Surrogate-model predictions

Crystal, Space group, System, Functional, Result
β-Ga2O3, C2/m, complex of C on the O site and W at a Ga site, ML-predicted HSE06, binding energy (positive if they attract) (Fermi level at the conduction band's bottom) 1.29 eV
wurtzite GaN, P63mc, complex of B substituting for Ga and one Cl atom in an interstitial position at nearest-neighbour separation, ML-HSE06, binding energy (positive if they attract) (between neutral defects) 1.31 eV
HfZrO4, Pc, "complex of an In_Hf substitution and an O_i interstitial, an ordered alloy", estimated HSE06, binding energy at E_F = the host's own trapped hole's level 0.53 eV
α-Al2O3, -, complex of S substituting for O and La on the Al sublattice at nearest-neighbour separation, ML-HSE06, "complex binding energy, La_Al(+1) + S_O(+3) → La_Al–S_O(+4) 1.87 eV"
molybdenite (MoS2), P63/mmc, P-on-S substitution adjacent to interstitial Be, ML-estimated HSE06, defect-pair binding energy for P_S(-1) + Be_i(+2) → P_S–Be_i(+1) 1.45 eV
bulk hexagonal BN, -, interstitial H next to interstitial K, ML-predicted HSE06, binding energy of the pair in charge state +2 -0.77 eV
tetragonal GeO2, -, As substituting for Ge next to a Zn atom occupying a Ge site, estimated HSE06, complex binding energy with E_F at mid-gap 1.05 eV
wurtzite AlN, -, C at an Al site paired with a Fe_Al substitution, ML-estimated HSE06, binding energy associated with C_Al(-2) + Fe_Al(-1) → C_Al–Fe_Al(-3) 0.18 eV
fluorite CaF2, -, first-neighbour pair formed by Li at an interstitial site and a single In atom replacing Ca, estimated HSE06, binding energy of the complex formed via In_Ca(+1) + Li_i(+1) → In_Ca–Li_i(+2) -0.31 eV
zinc-blende AlAs, -, W_Al-Li_i pair, ML-HSE06, "binding energy, neutral complex from neutral partners 0.92 eV"
2H-WS2, P63/mmc, Al substituting for W paired with As substituting for S, estimated HSE06, binding energy (attraction positive) for Al_W(-1) + As_S(-1) → Al_W–As_S(-2) -0.22 eV
cubic diamond (C), -, V_C-Li_i pair, ML-estimated HSE06, equilibrium binding energy at the conduction band's bottom 6.47 eV
HfSiO4, I41/amd, one F atom in place of a host O atom in the first coordination shell of Y on the Si sublattice, ML-predicted HSE06, "binding energy, neutral complex from neutral partners 6.46 eV"
anatase TiO2, I41/amd, Al on Ti's site next to interstitial Mn, ML-predicted HSE06, binding energy of the +2 complex 0.79 eV
zinc-blende ZnS, -, V_S defect next to Y occupying one Zn site, surrogate HSE06, binding energy (attraction positive) for Y_Zn(+1) + v_S(-2) → Y_Zn–v_S(-1) 2.18 eV
sinoite (Si2N2O), -, O_N-S_O complex, ML-predicted HSE06, binding energy for O_N(+1) + S_O(+1) → O_N–S_O(+2) -0.43 eV
monoclinic HfO2, -, "complex of a Be atom occupying a Hf site and an extra, interstitial Li atom", ML-HSE06, binding energy (attraction positive) for Be_Hf(-2) + Li_i(+1) → Be_Hf–Li_i(-1) 1.81 eV
rutile SnO2, -, Na_Sn-Li_i pair, ML-HSE06, binding energy of the pair in charge state +1 0.71 eV
diamond cubic Si, Fd-3m, "Pt on Si's site next to interstitial vanadium (V, which isn't a vacancy)", ML-predicted HSE06, association energy for EF at the CBM (> 0 is attractive) 1.54 eV
InGaZnO4, P2/m, "complex of a Ca atom occupying an In site and Ge substituting for Ga, an ordered alloy", estimated HSE06, fixed-charge binding energy for Ca_In(0) + Ge_Ga(+1) → Ca_In–Ge_Ga(+1) 0.06 eV
hexagonal La2O3, -, Ti on La's site next to Zn on La's site, ML-estimated HSE06, binding energy of the -4 complex 0.17 eV
2H-WSe2, P63/mmc, single C atom replacing W and an interstitial H atom side by side, ML-estimated HSE06, binding energy of the pair in charge state 0 1.3 eV
CuAu-I ordered InGaAs2, "P-4m2, no. 115", "vanadium at an interstitial site neighboring boron incorporated on the gallium sublattice, alloy in an ordered configuration", ML-HSE06, "binding energy of the complex (neutral defects, energy cost of separating the pair) 0.28 eV"
zincite (ZnO), -, nearest-neighbour configuration of Ca substituting for Zn and an extra Cr atom between lattice sites, surrogate HSE06, E_B (neutral) 0.11 eV
zinc-blende GaAs, -, "complex of a vacant gallium site and an extra, interstitial manganese atom", ML-estimated HSE06, binding energy for E_F pinned at the conduction band's bottom 1.46 eV
3C-SiC, -, Be substituting for Si directly beside the O-on-C substitution, ML-HSE06, binding energy of the complex formed via Be_Si(-2) + O_C(+2) → Be_Si–O_C(0) 3.46 eV
α-quartz SiO2, -, As_Si-B_Si complex, ML-HSE06, neutral binding energy 3.99 eV
cubic Y2O3, Ia-3, missing oxygen atom beside iodine on the oxygen site, ML-HSE06, equilibrium binding energy at mid-gap 0.49 eV
cuprite Cu2O, -, niobium replacing a copper atom beside a potassium atom occupying a copper site, ML-predicted HSE06, binding energy of the +1 complex 0.18 eV
baddeleyite (ZrO2), -, substitutional P on the O site and Nb occupying one Zr site side by side, ML-predicted HSE06, binding energy of the pair in charge state +4 -0.01 eV
β-Si3N4, -, Sr_Si-Fe_i pair, ML-HSE06, complex binding energy for total charge +1 1.89 eV
bixbyite Sc2O3, -, Si substituting for Sc and the Mo-on-Sc substitution on neighbouring sites, ML-predicted HSE06, reaction energy gain for Mo_Sc(+3) + Si_Sc(+1) → Mo_Sc–Si_Sc(+4) 0.01 eV